Formula & Symmetry & Theory & Maximum magnetic moment on an individual atom [μB] \\
\hline
MnSrTeO$_6$ & P312 & ML-r2SCAN+U & 2.62 \\
MnCu3Zn4 & P3m1 & ML-r2SCAN & 3.79 \\
MnOsO4 & I-4m2 & ML-r2SCAN & 3.41 \\
Rb$_3$VSe$_8$ & P-3m1 & ML-r2SCAN+rVV10 & 1.42 \\
Ni$_6$Fe$_5$As & Pmmm & ML-r2SCAN & 3.05 \\
SrNi & I-4m2 & ML-PBEsol & 0.139 \\
Hf6Fe7 & R-3m & ML-r2SCAN+rVV10 & 2.39 \\
Mn$_2$RhO$_4$ & Imma & ML-r2SCAN+U & 4.0 \\
IrNb$_2$B$_2$ & Immm & ML-PBEsol & 0.147 \\
Ni5ZrO4(AlO3)2 & P-1 & ML-r2SCAN & 1.64 \\
RuTaS$_4$ & R-3m & ML-r2SCAN+rVV10 & 0.40 \\
LaVCr$_2$O$_6$ & Pnma & ML-r2SCAN & 2.28 \\
LiS3U & R3c & ML-r2SCAN & 1.23 \\
MoCu$_6$Cr$_2$O$_{15}$ & C2/c & ML-r2SCAN & 0.75 \\
U$_8$CuSr$_7$Ra$_{16}$O$_{48}$ & P-1 & ML-HSE06 & 0.82 \\
FeCr$_3$Ba$_3$K$_{12}$Br$_{28}$F$_3$ & P-3m1 & ML-r2SCAN & 3.73 \\
LuV2CrO5 & Pnnm & ML-r2SCAN+U & 2.57 \\
Ba3Y2UO9 & P-3m1 & ML-r2SCAN & 0.76 \\
Sn$_9$Fe$_3$Sr$_2$ & Cmcm & ML-r2SCAN & 2.73 \\
RuSc$_5$ & P6$_3$/m & ML-r2SCAN & 0.234 \\
WCu$_2$O$_3$ & Cm & ML-r2SCAN & 0.39 \\
Mo$_3$Cu$_2$Cs$_2$O$_{12}$ & C2/m & ML-r2SCAN+U & 0.74 \\
KMo$_4$P$_2$W$_3$O$_{20}$ & Pmc2$_1$ & ML-r2SCAN+U & 0.93 \\
SnCoNiS$_4$ & P4/nmm & ML-r2SCAN+rVV10 & 1.60 \\